* amorphous Ga26Ta17As57 (at.%): ML-r²SCAN+rVV10 (remark: a learned potential made the glass) dens. 7.10 g/cm^3
* amorphous SiO2/HfO2 interface modified by an oxide layer of 50 at.% Gd and 50 at.% W on a cation basis: ML-DFT (r2SCAN) (remark: a learned potential made the glass; this method failed a lab check; the HfO2 is largely crystalline) Vth change -0.251 V